Machine-learning estimates for possibly hypothetical materials (not calculations)

| crystal | space group | system | functional | E<sub>f</sub> [eV] |
|---|---|---|---|---|
| monoclinic BaIn<sub>4</sub>Ge<sub>3</sub>Se<sub>9</sub> | Cm, no. 8 | neutral Vac<sub>In</sub> center, In-rich | ML-r²SCAN+rVV10 | 0.49 |
| monoclinic Cu<sub>2</sub>C<sub>2</sub>Se<sub>3</sub>S | C2, no. 5 | neutral Vac<sub>Cu</sub> center, Cu-rich | ML-r²SCAN | 0.22 |
| orthorhombic La<sub>6</sub>AlGe<sub>2</sub> | Immm, no. 71 | neutral Vac<sub>Ge</sub> center, Ge-rich | ML-r²SCAN | 2.58 |
| tetragonal Ag<sub>2</sub>CdSiTe<sub>4</sub> | I-42m, no. 121 | neutral Vac<sub>Te</sub> center, Te-rich | ML-r²SCAN+rVV10 | 1.94 |
| monoclinic Ge<sub>3</sub>RuAu<sub>2</sub>Se<sub>3</sub> | C2/c, no. 15 | neutral Vac<sub>Se</sub> center, Se-rich | ML-r²SCAN+rVV10 | 2.58 |
| orthorhombic YIr<sub>4</sub>Zn<sub>2</sub> | Pmmn, no. 59 | neutral Vac<sub>Y</sub> center, Y-rich | ML-r²SCAN | 4.82 |
| monoclinic Sb<sub>2</sub>MnS<sub>4</sub> | C2/m, no. 12 | neutral Vac<sub>Sb</sub> center, Sb-rich | ML-r²SCAN | 1.51 |
| cubic PbTe | Fm-3m, no. 225 | neutral Vac<sub>Te</sub> center, Te-rich | ML-r²SCAN+rVV10 | 2.43 |
| orthorhombic InSbSe<sub>3</sub> | C222<sub>1</sub>, no. 20 | neutral Vac<sub>In</sub> center, In-rich | ML-r²SCAN+rVV10 | 3.01 |
| orthorhombic ScPtAg | Imma, no. 74 | neutral Vac<sub>Sc</sub> center, Sc-rich | ML-r²SCAN | 2.57 |
| cubic HfRuPdSn | F-43m, no. 216 | neutral Vac<sub>Ru</sub> center, Ru-rich | ML-r²SCAN | 0.40 |
| trigonal MnCo<sub>3</sub>Ge<sub>2</sub> | P-3m1, no. 164 | neutral Vac<sub>Co</sub> center, Co-rich | ML-r²SCAN | 0.18 |